ML-DFT-HSE06 predicts that BeZnTe2Si4 [I-42m] has a volume of 22.4 Å³/atom.